# Predictions of a model fitted to DFT for materials that may not exist (not calculations)

[ML-r²SCAN] W2B on AlAs(001): interface energy = 2.20 J/m²
[ML-r²SCAN] Zr3Ir deposited on Si (111): interface energy = -0.49 J/m²
[ML-r²SCAN] Ta2Si on AlGaSb2(110): interface energy = 1.42 J/m²
[ML-r²SCAN] Cr3Ge deposited on GaSb (001): interface energy = 1.72 J/m²
[ML-r²SCAN] ZrC on Si(110): interface energy = 0.90 J/m²
[ML-r²SCAN] ZrTe3 on InGaP2(001): interface energy = 0.35 J/m²
[ML-r²SCAN] V4As3 deposited on GaN (10-10): interface energy = 1.79 J/m²
[ML-r²SCAN] ZrMo2 deposited on AlGaAs2 (001): interface energy = 0.21 J/m²